{"formula": "MnCu3As4", "sg": "Pm, #6", "xc": "ML-r²SCAN", "single-crystal elastic constant C44 [GPa]": 36.1}